Estimates for ideal, clean interfaces

With ML-predicted r2SCAN+rVV10, we obtain for Fm-3m Au(111) on Fm-3m Al(110) an ideal work of separation of 2.49 J/m^2. Calculations on an Au(111)/orthorhombic perovskite-type LaScO₃(010) stack with ML-predicted r2SCAN+rVV10 (remark: this method failed a lab check: a work of adhesion's change between two substrates) yield an ideal work of separation of 1.14 J/m^2. With ML-predicted r2SCAN+rVV10, we obtain for ZrO₂(100) [Pca2₁] with a Ca₃VN₃(100) [Cmcm] overlayer an ideal work of separation of 1.4 J/m^2. With ML-predicted r2SCAN+rVV10, we obtain for YSi₂(001) [I4₁/amd] with a PaIr₃(100) [Pm3̄m] overlayer an ideal work of separation of 6.53 J/m^2. With ML-predicted r2SCAN+rVV10, we obtain for CuSbS₂(100) [Pnma] with a Ni(111) [Fm3̄m] overlayer (remark: this method failed a lab check: work of separation) an ideal work of separation of 2.24 J/m^2. With ML-predicted r2SCAN+rVV10, we obtain for SnSe(111) [Cmcm] with an YH₂(111) [Fm3̄m] overlayer (remark: this method failed a lab check: work of separation) an ideal work of separation of 1.33 J/m^2. With ML-predicted r2SCAN+rVV10, we obtain for HfO₂(010) [Pbca] with a GeAsSe(001) [Pnna] overlayer an ideal work of separation of 0.53 J/m^2. With ML-predicted r2SCAN+rVV10, we obtain for Nb₃Te₄(101̄0) [P6₃/m] with a Ta₃Al₂C(100) [P4₁32] overlayer an ideal work of separation of 2.21 J/m^2. Calculations on ThSe₂(001) [Pnma] with a KBr(100) [Fm3̄m] overlayer with ML-predicted r2SCAN+rVV10 yield an ideal work of separation of 0.52 J/m^2. Calculations on Fm-3m VH2(111) on P4/mbm KAlF4(102) with ML-predicted r2SCAN+rVV10 (remark: this method failed a lab check: work of separation) yield an ideal work of separation of 0.35 J/m^2. With ML-predicted r2SCAN+rVV10, we obtain for BaSb₂O₆(112̄0) [P3̄1m] with a TiSb₂(112) [I4/mcm] overlayer (remark: this method failed a lab check: work of separation) an ideal work of separation of 2.53 J/m^2. Calculations on P63/mmc Pt2B(0001) on R-3m Ba3V2O8(0001) with ML-predicted r2SCAN+rVV10 (remark: this method failed a lab check: work of separation) yield an ideal work of separation of 0.59 J/m^2.